These calculated values have been blurred a little, so none is exact.

Property: dopant energy at the interface relative to that in bulk Al0.5Ga0.5As; system: Mg in place of Al or Ga at the interface of Al0.5Ga0.5As on GaAs(001) (1.56×10¹⁴ per cm²); approximate DFT (r2SCAN) value: -0.1 eV.
According to approximate hybrid DFT (HSE06), the dopant energy at the interface relative to that in bulk GaN for Mg in place of Al or Ga at the interface of Al0.25Ga0.75N on GaN(0001) (2.85×10¹⁴ per cm²) equals about -0.05 eV.
At the approximate hybrid DFT (HSE06) level, the dopant energy at the interface relative to that in bulk Al0.25Ga0.75As for substitutional Sc on the Al or Ga site at the Al0.25Ga0.75As/GaAs(001) heterointerface (1.56×10¹⁴ cm⁻²) is 0.05 eV.
The interface segregation energy E_seg with respect to bulk Ge obtained with approximate hybrid DFT (HSE06) for an interfacial Mg_Ge or Mg_Si defect in the Ge/Si(111) heterostructure (1.95×10¹⁴ cm⁻²) is about 0.07 eV.
For the dopant energy at the interface relative to that in bulk Si0.75Ge0.25 for Sb in place of Ge or Si at the interface of Si on Si0.75Ge0.25(001) (1.66×10¹⁴ per cm²) (remark: the alloy is an ordered stand-in), the approximate DFT (r2SCAN) value is about -0.06 eV.
Estimated dopant energy at the interface relative to that in bulk GaSb for substitutional B on the Ga site at the InAs/GaSb(001) interface (1.33×10¹⁴ cm⁻²) (approximate hybrid DFT (HSE06)): about 0.09 eV.
As for substitutional Cd on the Al or Ga site at the Al0.25Ga0.75N/GaN(0001) heterointerface (2.85×10¹⁴ cm⁻²), the dopant energy at the interface relative to that in bulk Al0.25Ga0.75N with approximate hybrid DFT (HSE06) comes out at 0.0 eV.
